TiCu2Al on CdS(10-10)
functional: ML-r2SCAN with HSE06 band edges
remark: this method failed a lab check
barrier height Φ_Bn: 0.12 eV

C2 Ni5Ge3(100) on Cmcm CsCuO(110)
functional: ML-r2SCAN+rVV10 with HSE06 band edges
remark: this method failed a lab check
barrier height Φ_Bn: 1.41 eV

Ag1 Ni4 Pt5 [P4/mmm, #123], Ni–Pt antisite pair, charge: 0
functional: ML-r2SCAN meta-GGA
antisite pair formation energy (nearby sites): 0.19 eV

CaPbO2 [Pmmn]
functional: ML-r2SCAN+rVV10
remark: without LO-TO splitting
maximum zone-center phonon frequency (no LO-TO splitting): 518 cm-1